Estimates, from a fitted model

Columns: ML-estimated band gap [eV]; ML-estimated formation enthalpy [eV per atom]; ML-estimated Debye temperature [kelvins]; ML-estimated melting point T_m [K]
Sb₄Te₇: 0.26 -0.11 158 890
CdBrCl: 5.0 -1.23 163 820
Ga₀.₉₉In₀.₀₁N: 3.2 -0.73 627 2300
Sr₁.₉₄Ba₀.₀₆V₃Se₅O₁₈: 2.4 -1.86 340 1100
La₄Si₃S₆O₆: 4.2 -2.74 337 1700
Cd0.7Hg0.3Cl2: 4.9 -1.17 153 710
Pb₀.₈Sr₀.₂Ta₂V₂O₁₁: 2.3 -2.61 329 1500
BaMg₂O₃: 5.7 -3.02 498 2100